Calculated results with some random noise added

[approximate HSE06] alpha-Al2O3, N on O's site next to Zn on Al's site: energy released by the reaction N_O(+2) + Zn_Al(0) → N_O–Zn_Al(+2) = 2.05 eV
[approximate HSE06] c-In2O3, Si on In's site next to interstitial O: defect-pair binding energy for Si_In(+1) + O_i(-2) → Si_In–O_i(-1) = 1.77 eV
[approximate HSE06] β-Ga2O3, S on O's site next to interstitial O (remark: S_O–O_i(+2) has rearranged away from the named sites): binding energy for S_O(+2) + O_i(0) → S_O–O_i(+2) = 2.44 eV
[approximate HSE06] alpha-quartz SiO2 in P3221, C_O-V_O pair (remark: C_O–v_O(0) has rearranged away from the named sites): reaction energy gain for C_O(0) + v_O(0) → C_O–v_O(0) = 1.05 eV
[approximate HSE06] zinc-blende InP, 1NN complex of Sn substituting for In with a vacancy on the In sublattice (remark: Sn_In–v_In can rearrange into a lower defect; v_In can rearrange into a lower defect): binding energy (attraction positive) for Sn_In(+1) + v_In(-2) → Sn_In–v_In(-1) = 0.47 eV
[approximate HSE06] cubic BN, nearest-neighbour configuration of the N vacancy and an interstitial H atom (remark: v_N–H_i can rearrange into a lower defect; v_N can rearrange into a lower defect): binding energy of the +1 complex = 3.68 eV
[approximate HSE06] wurtzite ZnO, nearest-neighbor pair of N at an O site and substitutional F on the O sublattice: binding energy (attraction positive) for F_O(+1) + N_O(-1) → F_O–N_O(0) = 0.05 eV
[approximate HSE06] hexagonal La2O3, one Hf atom in place of a host La atom immediately neighbouring substitutional Hf on the La site (remark: a level of Hf_La(0) may be missing): binding energy of the neutral pair = 0.63 eV
[approximate HSE06] litharge-type SnO, nearest-neighbor pair of an O vacancy and a vacancy on the O site: binding energy in the neutral charge state = 0.37 eV
[approximate HSE06] monoclinic HfO2, H interstitial and Sr at a site normally held by Hf side by side (remark: the host may rearrange around Sr_Hf–H_i(+1); the host may rearrange around Sr_Hf(0)): complex binding energy for total charge +1 = 0.33 eV
[approximate HSE06] monoclinic ZrO2, nearest-neighbour configuration of C occupying one O site and the O vacancy: binding energy (positive if they attract) (C_O(-2) + v_O(+1) → C_O–v_O(-1)) = 1.23 eV
[approximate HSE06] ZB GaAs, single Se atom replacing As and the Cu-on-Ga substitution on neighbouring sites: reaction energy gain for Cu_Ga(-1) + Se_As(+1) → Cu_Ga–Se_As(0) = 0.74 eV
[approximate HSE06] wurtzite GaN in P63mc, F replacing a N atom paired with S replacing a N atom: fixed-charge binding energy for F_N(+2) + S_N(+1) → F_N–S_N(+3) = -0.99 eV
[approximate HSE06] silicon, single Zn atom replacing Si adjacent to a single Cu interstitial: association energy for Zn_Si(-2) + Cu_i(+1) → Zn_Si–Cu_i(-1) = 1.59 eV
[approximate HSE06] 4H-SiC, Cl_C-C_i complex (remark: Cl_C–C_i(0) has rearranged away from the named sites): binding energy (positive if they attract) (Cl_C(0) + C_i(0) → Cl_C–C_i(0)) = 3.78 eV
[approximate HSE06] wurtzite AlN, complex of Be at an Al site and a Zn atom occupying an Al site: binding energy for Be_Al(0) + Zn_Al(-1) → Be_Al–Zn_Al(-1) = 0.51 eV
[approximate HSE06] CuAu-I ordered InGaAs2 in P-4m2, Sn on In's site next to a vacancy of In, an ordered alloy (remark: Sn_In–v_In can rearrange into a lower defect; v_In can rearrange into a lower defect): complex binding energy, Sn_In(+1) + v_In(-1) → Sn_In–v_In(0) = 0.37 eV
[approximate HSE06] β-Si3N4, complex of B replacing a Si atom and B on the Si site: energy gain upon B_Si(-1) + B_Si(-1) → B_Si–B_Si(-2) = -0.65 eV
[approximate HSE06] crystalline InGaZnO4, with Ga and Zn ordered in rows, Si substituting for Ga and Al on the Ga sublattice on neighbouring sites: complex binding energy for total charge +1 = -0.25 eV
[approximate HSE06] tetragonal SrTiO3, nearest-neighbour configuration of the F_O substitutional defect and a vacant Sr site (remark: sensitive to the host's soft mode; the perfect host can distort, which the reference lacks): energy gain upon F_O(+1) + v_Sr(-2) → F_O–v_Sr(-1) = -0.06 eV
[approximate HSE06] rutile GeO2, arsenic substituting for germanium paired with a vacant germanium site (remark: the host may rearrange around As_Ge–v_Ge(0); As_Ge–v_Ge can rearrange into a lower defect; the host may rearrange around v_Ge(-1); v_Ge can rearrange into a lower defect): binding energy of the pair in charge state 0 = 1.37 eV
[approximate HSE06] zinc-blende BAs, Si in place of one B atom beside an As atom occupying a B site: binding energy (positive if they attract) (As_B(0) + Si_B(+1) → As_B–Si_B(+1)) = 0.13 eV
[approximate HSE06] HfZrO4 in Pc, Ga atom occupying a Hf site paired with W in place of one Hf atom, an ordered alloy (remark: a level of Ga_Hf–W_Hf may be missing): binding energy (positive if they attract) (Ga_Hf(0) + W_Hf(+2) → Ga_Hf–W_Hf(+2)) = 0.03 eV
[approximate HSE06] rock-salt MgO, Li on Mg's site next to Li on Mg's site: neutral-state association energy = 0.13 eV